Estimated by a model fitted to DFT

We ran ML-estimated r²SCAN+rVV10 on ScPd3(110) (Pm-3m) deposited on Nb3S4(10-10) (P63/m) and found that its work of interfacial separation is 2 J m-2.
When Ti8C5(01-15) (R-3m) deposited on NiAs(10-11) (P63/mmc) is calculated with ML-estimated r²SCAN+rVV10, the work of interfacial separation is 3.7 J m-2.
When SrIn2P2(0001) (P63/mmc) deposited on Sc2O2S(0001) (P63/mmc) is calculated with ML-estimated r²SCAN+rVV10, the work of interfacial separation is 0.6 J m-2.
When Cu(001) on B-terminated MgB2(0001) is calculated with ML-estimated r²SCAN+rVV10 (remark: this method has passed no lab check, and failed one on pairs that react), the work of separation (WoS) is 4.2 J m-2.
When MoO2(101) (P42/mnm) deposited on NbPd3(112) (I4/mmm) is calculated with ML-estimated r²SCAN+rVV10, the work of interfacial separation is 3.1 J m-2.
We ran ML-estimated r²SCAN+rVV10 on P-6m2 MoC(11-20) on R-3m RbLuO2(0001) (remark: this method failed a lab check: work of separation) and found that its work of interfacial separation is 0.5 J m-2.
When TaTe2(20-1) (C2/m) deposited on LaPt2(111) (Fd-3m) is calculated with ML-estimated r²SCAN+rVV10, the work of interfacial separation is 1.6 J m-2.
We ran ML-estimated r²SCAN+rVV10 on C(0001) (P63/mmc) deposited on Cu2MgSiS4(010) (Pmn21) (remark: this method failed a lab check: work of separation) and found that its work of interfacial separation is 0.3 J m-2.